The room-temperature ML-estimated melting point in Ru8Sn9Gd26 is 1548 K.